Predictions of a model fitted to DFT for known or invented materials (not first-principles results):

formula; functional; remark; work of separation [J/m2]
R3m NiS(02-21) on C2/m CuAl(001); ML-r²SCAN+rVV10; this method failed a lab check; 2.25